crystal	theory	remark	Ec − EF at the interface [eV]
1L-h-BN/PtTe2 interface	ML-r2SCAN+rVV10 with HSE06 band edges	this method failed a lab check	3.18